Output of a DFT surrogate for possibly hypothetical materials

1. Ag9Zr6Ca2Sr6 (Cm): ML-DFT (r2SCAN) elastic stiffness constant C66 21.5 GPa